Neural-network predictions (not calculations):

## Zn$_{0.375}$Cd$_{0.625}$S$_{0.6875}$Te$_{0.3125}$/Zn$_{0.125}$Cd$_{0.875}$S$_{0.625}$Se$_{0.375}$ on InP(001)
ML-HSE06+SOC results
remark: this method failed a lab check
E$_{v}$(Zn$_{0.375}$Cd$_{0.625}$S$_{0.6875}$Te$_{0.3125}$) - E$_{v}$(Zn$_{0.125}$Cd$_{0.875}$S$_{0.625}$Se$_{0.375}$): 0.62 eV

## (10$\bar{1}$2) ordered Sn$_{0.1}$Si$_{0.9}$C surface in P3m1
ML-r2SCAN results
ionization energy: 5.30 eV